Approximate values: calculated results with some random noise added.

Next is the Al_{Zr}-Y_{Zr} associate in HZO (Pc, #7, ordered alloy phase) (remark: the host may rearrange around Al_Zr–Y_Zr(+1)), where approximate r2SCAN puts the trap level Et − Ev (0/+1) at -0.52 eV.
The approximate r2SCAN functional places the Em (3D) for Sn interstitial migration in 3C-silicon carbide (+2 charge state) (remark: The final single points moved r2SCAN's barrier by +0.29 eV, so it depends on the k-points, or on which electronic state a run finds; In r2SCAN another form that isn't compact lies up to 0.3 eV below the one that the barrier counts from; At the lowest form or the saddle a carrier is only weakly bound, and spreads over much of the supercell; At the highest saddle the closed shell isn't the lowest electronic state) at 3.45 eV.
Within approximate HSE06, the Em (3D) for La migration by the interstitial mechanism in BAs (F-43m, zinc-blende, charge +3) (remark: r2SCAN's barrier changed by -0.31 eV from the smaller supercell to the larger, so it may not be converged in the cell's size; The final single points moved r2SCAN's barrier by +0.19 eV, so it depends on the k-points, or on which electronic state a run finds) comes to about 2.4 eV.
Going by approximate r²SCAN+rVV10, the interface separation energy for Cu₃Au(111) on rutile-type ZnF₂(110) (remark: this method failed a lab check: a work of adhesion's change between two substrates) should be 0.24 J m-2.
Evaluating the metastable trap level Et − Ev (+1/+2) for the N_{O}-Liᵢ associate in monoclinic hafnium oxide with approximate PBE0 gives about 2.08 eV.
With exchange and correlation described by approximate r2SCAN, the E_f^vac for the Pt–vacancy pair moving on the Au sublattice in fcc gold is about 0.62 eV.
Method: approximate HSE06; property: energy at the top of the highest solute-atom jump; structure: the N–vacancy pair moving on the O sublattice in polar orthorhombic hafnium oxide (-1 charge state) (remark: The program warned of excitonic_instability at the lowest form or on the highest hop, so an electronic state may not be the lowest; At the highest saddle the closed shell isn't the lowest electronic state; If the spin changes on the way, to 2 unpaired electrons, the barrier in HSE06 could be as low as 3.03 eV); value: about 3.1 eV.
For reference, the approximate r²SCAN+rVV10 with HSE06 band edges valence band offset Ev(ZnPS₃) − Ev(MoTe₂) for a MoTe₂/ZnPS₃ heterobilayer (remark: this method failed a lab check: barrier for holes) is about -1.8 eV.
